In place of calculations or measurements, all entries below give a machine-learned model's estimate of what the named method would yield. Some random noise has been added.

This section concerns H at an interstitial site bound to a cluster of four Ga substituted next to a vacancy in silicon, whose trapping energy (energy released when the neutral cluster binds one more neutral interstitial) in ML-HSE06 is 2.0 eV.
Q: What is the ML-HSE06 neutral-pair binding energy for a pair of adjacent defects in germanium comprising an extra Al atom between lattice sites and the Zr_Ge substitutional defect? A: 2.73 eV.
With exchange and correlation described by ML-HSE06, the pair binding energy (neutral charge states, negative if unbound) for a defect pair in monolayer MoTe2 with an extra Na atom on the monolayer next to Ag occupying one Te site is about 1.55 eV.
Result for interstitial Nb and one Nb atom in place of a host Si atom side by side in Si, ML-HSE06 level, pair binding energy (energy of the isolated neutral defects minus that of the neutral pair): 2.1 eV.
In the ML-r2SCAN description of ZnTiO3(0001) (ilmenite structure) coated with AgMg(110), with O impurities at 5.6e14 cm⁻² at the boundary (remark: not checked against measurements), the work of separation (relaxed separated slabs minus the joined interface, per unit area, with the impurity on its preferred side) is 1.3 J/m².
The ML-r2SCAN value of the interface segregation energy (referenced to the dopant inside the semiconductor, negative if the best interface site attracts it) for one Sb atom in place of a host Si atom at the interface of Mo3Ge (A15) on Si(111) (remark: an idealized interface) is -0.4 eV.
The ML-r2SCAN number for the dopant segregation energy (positive if the dopant prefers the semiconductor interior to every interface site) of a substitutional C atom at an interface site in the Ti5Sn3 (relaxed from COD 1541129)/Si(001) stack (remark: an idealized interface) is about -0.70 eV.
The value we adopt for the ML-r2SCAN segregation energy of the Ti5Si3/Ge(001) heterointerface hosting one Co atom in an interstitial position (remark: an idealized interface) is -3.05 eV.
Checked the ML-r2SCAN segregation energy (negative when the best interface site is more stable than a site inside the semiconductor) for a single W interstitial at the interface of Sn on Si(110) (remark: an idealized interface) and got -0.2 eV.
Next is YGe (CrB type) on Si(111) with the Cr_i defect at the interface (remark: an idealized interface), where ML-r2SCAN puts the segregation energy (negative when the best interface site is more stable than a site inside the semiconductor) at -1.5 eV.
Result for one Si atom in place of a host Se atom adjacent to a vacant W site in monolayer WSe2, ML-HSE06 level, neutral-pair binding energy: 1.5 eV.
Q: What is the ML-HSE06 pair binding energy (energy of the isolated neutral defects minus that of the neutral pair) for SiGe with Br at a site normally held by Si sitting right next to the Cr_i defect? A: 1.8 eV.
This section concerns the nearest-neighbour pair of Sr substituting for B and the Zr-on-B substitution in BN (P63/mmc), whose neutral binding energy (referenced to the two isolated neutral defects, positive if pairing is favoured) in ML-HSE06 is 5.6 eV.
In the ML-r2SCAN description of a single Zn atom replacing Si at the interface that Si(001) forms with LaGe (remark: an idealized interface), the best-site segregation energy is -1.5 eV.
